Learned estimates of DFT results for real and hypothetical materials (not first-principles results)

Crystal; Space group; System; Method; Remark; Result
amorphous B84Sc16 oxide; -; -; ML-r2SCAN with HSE06's shift; "a learned potential made the glass; this method failed a lab check"; predicted Tauc gap 6.62 eV
CuInSnSe4; I-4; interstitial B; an ML model of the study of a defect (r2SCAN, against HSE06's band edges); further charges may be stable; mid-gap defect formation energy in the most favourable chemical-potential limit 2.52 eV